Estimates from a network trained on simulations for known or invented materials (not first-principles results).

crystal; space group; method; predicted band gap [eV]
Ba2V3O8; P-1; ML-r2SCAN+U; 1.03
Au₂Si₃Se₄; #166; ML-r2SCAN+rVV10; 0.09